Values estimated by a neural network for known or invented materials (not simulated directly):

| crystal | space group | case | functional | ΔH_sol (elemental solute reference) [eV] |
|---|---|---|---|---|
| elemental bismuth-II | - | dilute La impurity | ML-r²SCAN+rVV10 | -1.79 |
| fcc cobalt metal | - | dilute Ca impurity | ML-r2SCAN | 2.80 |
| Au | Fm-3m | dilute Ge solute | ML-r2SCAN | 0.65 |